Surrogate-model predictions

P-6m2 WN(10-10) on F-43m SiC(100) was studied in estimated r²SCAN+rVV10 (remark: this method failed a lab check: work of separation), where its work of separation equals 2.9 J/m^2.
Within estimated r²SCAN+rVV10, the NiSi2 (111) (Fm-3m)/RbDyO2 (10-11) (R-3m) interface (remark: this method failed a lab check: work of separation) is found to have a work of separation of 0.6 J/m^2.
Within estimated r²SCAN+rVV10, the SrCl2 (111) (Fm-3m)/PbS (100) (Fm-3m) interface is found to have a work of separation of 0.3 J/m^2.
Within estimated r²SCAN+rVV10, the Pd7Se2 (10-1) (P21/c)/ZrB12 (100) (Fm-3m) interface is found to have a work of separation of 3.5 J/m^2.